Machine-learning estimates, not calculations

wurtzite GaN, scandium at a gallium site beside rhenium substituting for gallium / surrogate HSE06 (remark: shallow levels aren't counted) / energy of the +2/+1 transition below the conduction band bottom 1.6 eV